Machine-learning estimates, not calculations

Within surrogate r2SCAN+rVV10, P-3m1 Ti2O(10-10) on Pm-3m TmAu(111) is found to have a work of separation of 3.19 J/m². MoC(10-11) on top of Ti2O(01-11) was studied in surrogate r2SCAN+rVV10, where its work of separation equals 3.62 J/m². TiO2(110) (P42/mnm) on top of CaCN2(01-12) was studied in surrogate r2SCAN+rVV10, where its work of separation equals 0.73 J/m². Within surrogate r2SCAN+rVV10, TeO3(0001) on top of CaO2H2(0001) is found to have a work of separation of 0.79 J/m². W2B(211) on top of LaH2(110) was studied in surrogate r2SCAN+rVV10, where its work of separation equals 2.03 J/m². Within surrogate r2SCAN+rVV10, Zn(0001)/quartz-type GeO2(0001) (remark: this method failed a lab check: a work of adhesion's change between two substrates) is found to have a work of separation of 0.3 J/m². Within surrogate r2SCAN+rVV10, CuBr(110) on top of MgGeP2(101) is found to have a work of separation of 0.82 J/m². Within surrogate r2SCAN+rVV10, Si(100) on top of rhombohedral BaTiO3(11-20) is found to have a work of separation of 1.94 J/m². Pd4S(110) on top of Zn2PN3(100) was studied in surrogate r2SCAN+rVV10 (remark: this method failed a lab check: work of separation), where its work of separation equals 1.93 J/m². Pm-3m NbIr3(111) on P-31m PbSb2O6(11-20) was studied in surrogate r2SCAN+rVV10 (remark: this method failed a lab check: work of separation), where its work of separation equals 2.59 J/m². Hf5Ge3(10-10) on top of Nb3Si2(110) was studied in surrogate r2SCAN+rVV10, where its work of separation equals 4.2 J/m². Within surrogate r2SCAN+rVV10, YB4(100) on top of ZrGeTe4(010) (remark: this method failed a lab check: work of separation) is found to have a work of separation of 1.31 J/m². K2Se(111) on top of cubic ZnS(110) was studied in surrogate r2SCAN+rVV10, where its work of separation equals 0.26 J/m². Pt(111) on top of Er(10-11) was studied in surrogate r2SCAN+rVV10, where its work of separation equals 5.32 J/m². MgRh2O4(110) on top of PtAs2(110) was studied in surrogate r2SCAN+rVV10, where its work of separation equals 2.26 J/m². Nb3Al2C(100) on top of ScNi2(100) was studied in surrogate r2SCAN+rVV10, where its work of separation equals 4.17 J/m².